| crystal | symmetry | functional | result |
|---|---|---|---|
| Ba4AgInSe6 | R-3 | ML-DFT-HSE06 | high-frequency dielectric constant ε_∞ 6.09 |
| Rb₃AcSb₂O₆ | P3̄m1 | ML-DFT-r2SCAN | high-frequency dielectric constant ε_∞ 3.28 |
| Cs2Al2Si3O10 | Fdd2 | ML-DFT-HSE06 | high-frequency dielectric constant ε_∞ 2.35 |
| Ac₃In₂BiO₉ (actinium indium bismuth oxide) | P3m1 | ML-r2SCANh | high-frequency dielectric constant ε_∞ 4.52 |
| CsGaSe₂ (cesium gallium selenide) | C2/c | ML-DFT-r2SCAN | electronic part of the relative permittivity at the r²SCAN level 4.17 |
| SrMg₂Se₂S | Cmc2₁ | ML-DFT-r2SCAN | electronic part of the relative permittivity at the r²SCAN level 4.40 |
| BaSrCa₄Mn₂Se₈ | P6₃/mcm | ML-DFT-HSE06 | high-frequency dielectric constant ε_∞ 5.33 |
| GaSnSbO₆ | P3̄1c | ML-DFT-HSE06 | high-frequency dielectric constant ε_∞ 3.97 |
| YScO₂Te | P6₃/m | ML-DFT-r2SCAN | high-frequency dielectric constant ε_∞ 6.58 |
| Tb₄Y₆Te₁₅ (terbium yttrium telluride) | C2/m | ML-DFT-r2SCAN | electronic part of the relative permittivity at the r²SCAN level 8.01 |
| Ba₂₄TiMo₇O₄₈ (barium titanium molybdenum oxide) | Pm | ML-DFT-HSE06 | high-frequency dielectric constant ε_∞ 3.91 |
| TiTe₇Se₈O₃₂ | P1 | ML-DFT-r2SCAN | high-frequency dielectric constant ε_∞ 4.33 |
| Ba2(AsO4)F | Pnnm | ML-DFT-HSE06 | high-frequency dielectric constant ε_∞ 2.78 |
| LaNbO₄ (lanthanum niobium oxide) | Cmc2₁ | ML-r2SCANh | high-frequency dielectric constant ε_∞ 4.72 |
| Li₂PbO₃ (lithium lead oxide) | C2/c | ML-DFT-HSE06 | high-frequency dielectric constant ε_∞ 4.36 |
| SiReO₄ | P2₁/c | ML-r2SCAN+U and HSE06 | high-frequency dielectric constant ε_∞ 5.31 |
| Cs₂CuNbS₄ (cesium copper niobium sulfide) | Imm2 | ML-DFT-r2SCAN | high-frequency dielectric constant ε_∞ 4.03 |
| AlGeTaO₆ | P4₂nm | ML-DFT-r2SCAN | high-frequency dielectric constant ε_∞ 4.30 |
| Mg(H2PO4)2·2H2O | P21/c | ML-DFT-HSE06 | high-frequency dielectric constant ε_∞ 2.29 |
| Rb₃LaF₆ (rubidium lanthanum fluoride) | C2/m | ML-DFT-r2SCAN | electronic part of the relative permittivity at the r²SCAN level 1.99 |
| PbSb2O6-type MnSb₂O₆ | - | ML-DFT-HSE06 | high-frequency dielectric constant ε_∞ 3.69 |
| Y₂Pa₂Sn₈Bi₂O₂₃ | Pm | ML-DFT-HSE06 | high-frequency dielectric constant ε_∞ 5.02 |
| ZrTaVO₆ (zirconium tantalum vanadium oxide) | P4₂nm | ML-DFT-HSE06 | high-frequency dielectric constant ε_∞ 4.77 |
| Mg₂Ti₂WO₉ (magnesium titanium tungsten oxide) | R3m | ML-HSE06, on the structure from B3LYP | HSE06 electronic dielectric constant 4.58 |